| compound | space group | method | result |
|---|---|---|---|
| BiIn3O6 | Ia-3 | ML-HSE | ε$_{inf}$ 4.76 |
| Be2CdGeP4 | I-4 | ML-r²SCAN | high-frequency dielectric constant ε$_∞$ (r2SCAN) 10.4 |
| Ca2NI | R-3m | ML-r²SCAN | ε$_{inf}$ 5.06 |
| AcSnF7 | No. 4 | ML-HSE | ε$_{inf}$ 2.06 |